Typical ML-estimated band gap of Pb0.8Ba0.2Se: 0.68 eV